Output of a DFT surrogate for materials that may not exist (not calculations):

Calculations on Mn₉CrFe₂I₂₁ (space group P2₁2₁2, no. 18) with ML-r2SCAN+U+rVV10 yield a ΔEf of -0.72 eV atom⁻¹.
With ML-r2SCAN meta-GGA, we obtain for the (01-12) surface of AuIrS2 (space group R-3m) (from the bulk band edges) a valence band maximum below the vacuum level of 5.71 eV.
Calculations on interstitial H in MgZn7Se8 (space group F-43m) (in the growth that favours it most) with ML-r2SCAN with HSE06 band edges (remark: further charges may be stable) yield a formation energy (EF = Eg/2) of 1.97 eV.
With ML-r2SCAN meta-GGA, we obtain for Pt₆PbSn (space group P1̄, no. 2) a bare plasma frequency ωpl of 3.01 eV.
Calculations on a Vac_S⁰ center in SnV₄S₈ (space group C2, no. 5) (S-rich regime) with ML-HSE06 hybrid DFT yield a defect formation enthalpy ΔHf of 1.90 eV.
With ML-r2SCAN with HSE06's shift, we obtain for amorphous lanthanum hafnium titanium oxide (La₀.₅₆Hf₀.₂₈Ti₀.₁₆O₁.₇₂) (remark: a learned potential made the glass; this method failed a lab check) an estimated Tauc gap of 4.69 eV.
With ML-r2SCAN+rVV10 with HSE06 band edges, we obtain for the NbN (100)/single-layer InSe junction (remark: this method failed a lab check) a Schottky barrier Φn of 0.27 eV.
With ML-HSE06 hybrid DFT, we obtain for K₄MgGe₃ (space group Pmma, no. 51) an estimated band gap of 0.09 eV.
Calculations on β-Ga₁.₇₅In₀.₂₅O₃/β-Ga₀.₅Al₁.₅O₃ on β-Ga₂O₃(001) with an ML model of a dielectric-dependent hybrid+SOC (remark: this method failed a lab check) yield a VBO (β-In₀.₂₅Ga₁.₇₅O₃ relative to β-Al₁.₅Ga₀.₅O₃) of 0.28 eV.
Calculations on SnGeS₂ (space group R3m, no. 160) with ML-HSE06 hybrid DFT yield an estimated band gap of 0.83 eV.
With ML-r2SCAN and r2SCAN+rVV10, we obtain for Cs₂Zn₃Cd₆S₁₀ (space group Cmc2₁, no. 36) an εs of 9.6.
Calculations on amorphous zirconium titanium yttrium hafnium oxide (Zr₀.₂₉Ti₀.₂₇Y₀.₂₄Hf₀.₂O₁.₈₈) with ML-r2SCAN+rVV10 (remark: a learned potential made the glass) yield a formation energy of -3.66 eV atom⁻¹.
Calculations on InTaO₄ (010) (P2/c) with a RbF (100) (Fm3̄m) overlayer with ML-r2SCAN+rVV10 with HSE06 band edges yield a VBO (RbF relative to InTaO₄) of -1.71 eV.
With ML-HSE06 on a learned potential's paths, we obtain for Mn hopping between interstitial positions in ZnMnS₂ (space group P4̄m2, no. 115) (ion charge: 2, path: the easiest) a migration barrier of 1.00 eV.
With ML-RPBE, we obtain for a (0001)-oriented surface of CoV₂N₃ (space group R3̄m, no. 166) a nitrogen adsorption energy calculated with the RPBE functional of 1.08 eV.
With ML-r2SCAN meta-GGA, we obtain for Ti₂NbSi₆ (space group C222, no. 21) a bare plasma frequency ωpl of 4.21 eV.
Calculations on amorphous Si51Zr20Y17Mg12 oxide with ML-r2SCAN+rVV10 (remark: a learned potential made the glass) yield a modulus of elasticity in tension of 93 GPa.
Calculations on a (0001)-oriented surface of Nb₂Be₃Y (space group P6₃/mmc, no. 194) with ML-RPBE yield a RPBE-calculated adsorption energy E_ads for CH₃ of 0.10 eV.
With ML-r2SCAN meta-GGA, we obtain for a (121)-oriented surface of CsNb₃O₈ (space group P2₁/m, no. 11) (from the bulk band edges) a valence band maximum below the vacuum level of 7.58 eV.
With ML-DD-RSH-CAM, we obtain for N on Se's site in Se (space group P3121) (remark: further charges may be stable) a (+/0) CTL above the VBM of 0.23 eV.
With ML-r2SCAN meta-GGA, we obtain for a stack with a mixed oxide of scandium (50%) and niobium (50%) between amorphous SiO₂ and amorphous HfO₂ (remark: a learned potential made the glass; this method failed a lab check; the HfO2 is largely crystalline) a gate threshold voltage shift of -0.106 V.
Calculations on a-La-Se-Ga (12 at.% Se and 3 at.% Ga, balance La) with ML-r2SCAN+rVV10 (remark: a learned potential made the glass) yield a modulus of elasticity in tension of 31.4 GPa.
Calculations on amorphous aluminum niobium hafnium oxide (Al₀.₄₆Nb₀.₄₄Hf₀.₁O₁.₉₉) with ML-r2SCAN meta-GGA (remark: a learned potential made the glass) yield a static relative permittivity εr of 15.1.
With ML-r2SCAN meta-GGA, we obtain for CuHf₃ (space group Pm3̄m, no. 221) a ΔEf of 0.03 eV atom⁻¹.